These calculated values have been blurred a little, so none is exact.

We consider Zn_Al or Zn_In at the In0.5Al0.5As/InP(001) interface (sheet concentration of 0.72×10¹⁴ atoms/cm²), for which the approximate r2SCAN segregation energy (from the interior of InP) is -0.07 eV.
The approximate HSE06 number for the binding energy (positive if they attract) (between neutral defects) of In on Ga's site next to interstitial Ga in wurtzite GaN (P63mc) is 0.48 eV.
Note on Sn_Al or Sn_Ga at the Al0.25Ga0.75N/GaN(0001) interface (sheet concentration of 2.85×10¹⁴ atoms/cm²): partition energy (inside Al0.25Ga0.75N less inside GaN) with approximate r2SCAN is about -0.01 eV.
Approximate r2SCAN energy relative to the main interface site (in place of As, in the interior of In0.25Ga0.75As) for O_As at the In0.25Ga0.75As/GaAs(001) interface (sheet concentration of 1.56×10¹⁴ atoms/cm²): -0.1 eV.
At the approximate r2SCAN level, the energy relative to the main interface site (as an interstitial, in the interior of Si0.75Ge0.25) for Br as an interstitial at the interface of Si0.75Ge0.25 on Si(001) (1.69×10¹⁴ per cm²) (remark: the alloy is an ordered stand-in) is about -0.04 eV.
We consider the (Hf_In–F_i) defect complex in IGZO (P2/m, No. 10, ordered arrangement of the alloy atoms) (remark: Hf_In–F_i(+2) can rearrange into a lower defect; the host may rearrange around Hf_In–F_i(+1); Hf_In–F_i can rearrange into a lower defect), for which the approximate HSE06 transition level above valence band (+2/+1) is -0.07 eV.
We consider the (Ca_Ga–Ti_Ga) defect complex in monoclinic gallium oxide (remark: at or just beyond a band edge in HSE06), for which the approximate r2SCAN transition level above valence band (0/-1) is 4.03 eV.
Using approximate r²SCAN+rVV10 with HSE06 band edges, we find that the electron barrier from the lower sheet into the upper for PtSeTe on PtSSe is about -0.35 eV.
With the approximate HSE06 functional, the binding energy (positive if they attract) (between neutral defects) for the (Vac_O–Vac_O) defect complex in cubic indium oxide works out to 0.72 eV.
Using approximate r²SCAN with hybrid band edges, we find that the electron barrier for an Y0.7Ti0.3O1.65/GaN gate stack (remark: a learned potential made the glass; this method failed a lab check: barrier for electrons) is about 1.3 eV.
For Br as an interstitial at the interface of Ge on Si(110) (1.59×10¹⁴ per cm²) (remark: another sort of site lies lower), approximate HSE06 gives the energy relative to the main interface site (as an interstitial, in the interior of Ge) as 0.03 eV.
For a trigonal Ti6O(10-11) contact to tetragonal ZnGa2S4(100) (remark: this method failed a lab check: a barrier's change between two metals on one substrate), the electron barrier at the approximate r²SCAN+rVV10 with HSE06 band edges level of theory is 1.0 eV.
Property: transition level below conduction band (0/-2); system: the (C_Al–Cl_O) defect complex in corundum (alumina) (remark: C_Al–Cl_O(-2) can rearrange into a lower defect; C_Al–Cl_O(-2) has rearranged away from the named sites; C_Al–Cl_O can rearrange into a lower defect); approximate HSE06 value: about 2.6 eV.
Estimated lowest energy found relative to the nearest pair (charge 0, 3.79 Å apart) for the (Vac_O–Vac_Zn) defect complex in zinc oxide (approximate r2SCAN): 1.3 eV.
